We used a machine-learned model to estimate what the named method would give for every value below; these are not calculations or measurements. Some random noise has been added.

The entry for In on a host lattice site at the Si(001) face beneath a layer of Rh3Se8 (remark: an idealized interface) records the surrogate r2SCAN bulk-to-interface transfer energy (dopant energy at the best interface site minus that in the semiconductor) as -1.8 eV.
Density functional theory with surrogate r2SCAN puts the interface segregation energy (referenced to the dopant inside the semiconductor, negative if the best interface site attracts it) for substitutional Al where Er5Si3 meets Si(111) (remark: an idealized interface) at -1.0 eV.
The predicted interface segregation energy (lowest-energy interface site minus semiconductor bulk site) for one Cl atom in an interstitial position at the Si(111) face beneath a layer of PdGa (remark: an idealized interface), using surrogate r2SCAN, is -3.34 eV.
As for Ni at an interstitial site where amorphous Y2O3 meets Si(001) (remark: an idealized interface; a learned potential made the glass), the interfacial segregation energy with surrogate r2SCAN comes out at -0.02 eV.
Checked the surrogate r2SCAN dopant segregation energy (best interface site relative to the semiconductor interior, negative if the interface is preferred) for substitutional Bi at the plane of contact between NiGe and SiGe(001) (remark: an idealized interface) and got -1.16 eV.
The bulk-to-interface transfer energy (dopant energy at the best interface site minus that in the semiconductor) for the PdH/Si(111) heterointerface hosting Zn at a site normally held by Si (remark: an idealized interface), according to surrogate r2SCAN, is -2.21 eV.
Within the surrogate r2SCAN approximation, the segregation energy (final minus initial energy as the dopant leaves the semiconductor interior for the best interface site) for the H_i defect at the buried interface of V3Pd-covered Si(110) (remark: an idealized interface) takes the value -1.58 eV.
For a single Mg atom replacing Si at the interface that Si(110) forms with Er3Si5 (remark: an idealized interface), the interfacial segregation energy at the surrogate r2SCAN level of theory is -2.9 eV.
The surrogate r2SCAN data give the segregation energy for the C interstitial at the Si(110) face beneath a layer of FeCo2Si (remark: an idealized interface) as about -2.01 eV.
Property: bulk-to-interface segregation energy; system: an interstitial Fe atom where Au meets Ge(001) (remark: an idealized interface); surrogate r2SCAN value: -1.4 eV.
The surrogate r2SCAN value of the segregation energy (dopant energy at the best interface site minus that inside the semiconductor) for As on a host lattice site at the interface between amorphous Sc0.9Al0.1O1.5 and Si(001) (remark: an idealized interface; a learned potential made the glass) is about -1.10 eV.
Here the dopant segregation energy (positive if the dopant prefers the semiconductor interior to every interface site) for one Au atom in an interstitial position at an interface site in the GdSi2/Si(001) stack (remark: an idealized interface) is given by surrogate r2SCAN as -4.1 eV.
Next is an interstitial Ru atom at the plane of contact between NbO and Si(111) (remark: an idealized interface), where surrogate r2SCAN puts the segregation energy (dopant energy at the best interface site minus that inside the semiconductor) at -0.92 eV.
Within the surrogate r2SCAN approximation, the segregation energy (final minus initial energy as the dopant leaves the semiconductor interior for the best interface site) for the F interstitial sitting between the Pt3Sn (relaxed from COD 1523555) film and the Si(001) surface (remark: an idealized interface) takes the value about -1.7 eV.
Based on surrogate r2SCAN, the solute segregation energy (energy with the dopant at its preferred interface site less that with it in the semiconductor) for an extra Na atom between lattice sites at the plane of contact between Zr2Si (relaxed from COD 2310931) and Ge(001) (remark: an idealized interface) is estimated at -1.7 eV.
System: an interstitial N atom at the interface between MoN and Si(001) (remark: an idealized interface); functional: surrogate r2SCAN; segregation energy (dopant energy at the best interface site minus that inside the semiconductor): -1.4 eV.
Estimated segregation energy per dopant atom for an extra Ag atom between lattice sites at the junction of Er5Si3 and Ge(111) (remark: an idealized interface) (surrogate r2SCAN): -2.72 eV.
